Surrogate-model predictions for materials that may not exist (not calculations)

With ML-HSE06, we obtain for KBaRhMoO6 (F-43m) an estimated electronic band gap of 1.9 eV.

Calculations on monoclinic B₁₃N₂ (C2/m) with ML-HSE06 yield an estimated electronic band gap of 0.2 eV.

Calculations on triclinic CrTiO₄(SO₄) (P1) with ML-HSE06 yield an estimated electronic band gap of 3.2 eV.

Calculations on monoclinic La₃Sn₂Te₃S (C2/m) with ML-HSE06 yield an estimated electronic band gap of 0.0 eV.

With ML-HSE06, we obtain for monoclinic BaCd₂O₂F₂ (C2/m) an estimated electronic band gap of 3.1 eV.

With ML-HSE06, we obtain for orthorhombic Sr₂CaMg₃Sn₁₅ (Cmmm) an estimated electronic band gap of 0.0 eV.

With ML-HSE06, we obtain for trigonal CsMgVO₄ (P3m1) an estimated electronic band gap of 5.5 eV.

Calculations on trigonal Ba₂Ca₄N₃F₃ (P-3m1) with ML-HSE06 yield an estimated electronic band gap of 2.3 eV.

With ML-HSE06, we obtain for tetragonal NaLi₂TaSe₄ (P-42m) an estimated electronic band gap of 3.4 eV.

Calculations on monoclinic Sr₃Mg₁₅As₂O₂₃ (C2/m) with ML-DD-r2SCANH with spin-orbit coupling yield an estimated electronic band gap of 6.8 eV.

Calculations on orthorhombic Sr₅Mg₉Si₂N₁₂ (Pbcm) with ML-HSE06 yield an estimated electronic band gap of 3.0 eV.

Calculations on orthorhombic RbZrVF₇ (Cmcm) with ML-HSE06 yield an estimated electronic band gap of 3.4 eV.

With ML-HSE06, we obtain for orthorhombic Ba₂Sr₄AlIn₂Au₄ (Pca2₁) an estimated electronic band gap of 0.0 eV.

With ML-HSE06, we obtain for Rb11Cu14H7SeS17 (P-1) an estimated electronic band gap of 1.4 eV.

Calculations on triclinic C₂₀H₁₇F₅As₂S₂ (P1) with ML-HSE06 yield an estimated electronic band gap of 3.5 eV.

With ML-DD-r2SCANH with spin-orbit coupling, we obtain for Ge4O6(OH)4·H2O (C2/c) an estimated electronic band gap of 7.8 eV.

With ML-HSE06, we obtain for K2SrSnTe4 (I-42m) an estimated electronic band gap of 1.6 eV.

With ML-HSE06, we obtain for triclinic CaV₂GaMoRhO₁₁ (P1) an estimated electronic band gap of 1.9 eV.

With ML-HSE06, we obtain for trigonal MgSeO₄ (P3₁21) an estimated electronic band gap of 6.1 eV.

With ML-DD-r2SCANH with spin-orbit coupling, we obtain for hexagonal Zn₃ReH₇ (P6₃/mmc) an estimated electronic band gap of 3.1 eV.

With ML-DD-r2SCANH with spin-orbit coupling, we obtain for tetragonal KGd₃MgHfO₈ (P-42₁m) an estimated electronic band gap of 6.2 eV.

Calculations on layered perovskite Ca₃Ti₂O₇ with ML-HSE06 yield an estimated electronic band gap of 4.1 eV.

Calculations on rhombohedral Bi₂SCl₄ (R-3m) with ML-HSE06 yield an estimated electronic band gap of 3.1 eV.

Calculations on K4TcSn2F9 (Iba2) with ML-HSE06 yield an estimated electronic band gap of 2.9 eV.